Surrogate-model predictions

Diffusing Ta interstitials with charge +2 in Al2O3 [C2/m] (θ-phase) was studied in ML-estimated r2SCAN, where its migration barrier equals 1.6 eV.

Interstitial cobalt beside substitutional hafnium on the gallium sublattice in wurtzite GaN was studied in ML-predicted HSE06 (remark: shallow levels aren't counted), where its location of ε(+2/+1) above the valence band edge equals 3.08 eV.